## Pd3Te4 [Fd-3m], Pd and Te on each other's sites, charge: 0
ML-DFT-r2SCAN results
energy required to interchange two atoms on nearby lattice sites: 2.21 eV

## BaBrSb [P63/mmc], Br and Sb on each other's sites, charge: 0
ML-r2SCAN+rVV10 results
energy required to interchange two atoms on nearby lattice sites: 1.99 eV

## ScGaO3 [Pnma], Ga and Sc on each other's sites, charge: 0
ML-DFT-r2SCAN results
energy required to interchange two atoms on nearby lattice sites: 1.33 eV

## BaNGa [Pnma], Ga and N on each other's sites, charge: 0
ML-DFT-r2SCAN results
energy required to interchange two atoms on nearby lattice sites: 2.64 eV

## Y2Ru2Zn2C [C2/m], Y and Zn on each other's sites, charge: 0
ML-DFT-r2SCAN results
energy required to interchange two atoms on nearby lattice sites: 2.51 eV

## CoRuAs6 [C2/m], As and Co on each other's sites, charge: 0
ML-DFT-r2SCAN results
energy required to interchange two atoms on nearby lattice sites: 3.57 eV

## Zr8InNi2Ag6Sb3 [P42/mnm], Ni and In on each other's sites, charge: 0
ML-DFT-r2SCAN results
energy required to interchange two atoms on nearby lattice sites: 1.78 eV

## Ir3NiB3 [Cmcm], Ir and Ni on each other's sites, charge: 0
ML-DFT-r2SCAN results
energy required to interchange two atoms on nearby lattice sites: 0.37 eV